Estimates, from a fitted model

# ML-estimated mean atomic volume [Å³]; ML-estimated thermal conductivity k [W/(m K)]; ML-estimated formation enthalpy [eV per atom]; ML-estimated Young's modulus [GPa]; ML-estimated bulk modulus K [GPa]
Ho2Ni12As7 = 13.7 4.35 -0.58 159 153
Cu2S5 = 18.2 10.2 -0.11 62 52
La2Ti0.94Mg0.06O5 = 15.3 2.82 -3.7 148 120
CsH8O4F = 11.0 0.94 -1.3 20.8 15.7
Sr2MnRb2(SeO)2 = 24 1.30 -2.1 55 41.6
SmSiAu2 = 19.4 14.4 -0.71 93 111
Bi0.01Al0.99 = 16.9 182 -0.05 77 76
Na3PO4 [R3c] = 12.3 2.35 -2.5 68 53
LaC4Ir4 = 13.6 10.3 -0.20 193 214
Li8Ga2O7 = 9.7 7.9 -2.3 129 80
K2Cd3(SnS4)2 = 27 1.02 -0.9 31.1 23.1
CaLa2PtO5 = 14.4 2.29 -3.0 143 135
Cs2Co3P4H20C4O12 = 10.9 1.20 -1.0 31.5 23.8
TeP5H8Se3 [P-1] = 17.4 1.99 -0.05 19.0 12.9
BaSrAlF7 = 14.1 1.51 -4.1 77 58
P2F7 = 16.9 1.64 -2.5 9.4 5.8
KNaGdTaO5 = 14.8 1.88 -3.0 108 85
CaVHO4 = 12.3 3.37 -2.5 80 65
EuF [I41/amd] = 20 2.52 -3.1 69 51
KV5Ba2O15 = 15.6 1.58 -2.6 55 45.9
SbP2H14C5O2Cl3 = 12.5 1.64 -0.35 14.2 11.0
Na2OsO3 = 11.4 4.26 -1.5 110 89
SiAg = 17.5 23.0 0.09 103 92
H5PdCl4SO3F3 = 15.1 1.21 -1.0 14.3 11.1
BaNa2S2 = 26 3.20 -1.7 55 35.0
NiAl2Si2O8 = 11.6 4.34 -3.0 172 118
Sr2.4Ba3.6Na2Mn2Ru2O17 = 13.6 1.37 -2.3 131 102
MnSAs = 18.0 4.62 -0.60 99 54
Ba3Sr4B3Cl5O9 = 18.4 1.77 -3.1 63 56
CaRu4Sb12 = 23 2.21 -0.32 126 100
Na8MgO4F2 [Pbcn] = 13.5 3.59 -2.1 80 54
LuFeSe3 = 22 1.66 -1.2 64 50.0